Formula, Symmetry, Case, Method, E_m [eV]
Na5H29I2O24, "P-1, no. 2", "interstitial I diffusion, ion charge: 2, path: the easiest", ML-r2SCAN on a learned potential's paths, 0.7